Estimated by a model fitted to DFT

Within ML-r2SCAN+rVV10, P213 RhSi(100) on P-6m2 NbN(10-10) is found to have a work per unit area to separate the interface into two free surfaces of 1.97 J m-2. the cubic Ir<sub>3</sub>Ge<sub>7</sub> (110)/tetragonal CuGaTe<sub>2</sub> (110) interface was studied in ML-r2SCAN+rVV10 (remark: this method failed a lab check: work of separation), where its work per unit area to separate the interface into two free surfaces equals 1.49 J m-2.